{"formula": "Ba4Ga3S15Sr2Ti3", "sg": "No. 148", "xc": "ML-r2SCAN", "predicted electronic band gap [eV]": 0.34}
{"formula": "intermetallic Ca9Co2Sn3", "sg": "No. 164", "xc": "ML-r2SCAN", "predicted electronic band gap [eV]": 0.00}
{"formula": "intermetallic CaMg9Pt3", "sg": "No. 12", "case": "(011) face", "xc": "ML-r2SCAN", "work function [eV]": 3.35}
{"formula": "Pb3SSe2", "sg": "No. 194", "xc": "ML-r2SCAN+rVV10", "average electron effective mass [m₀]": 0.182}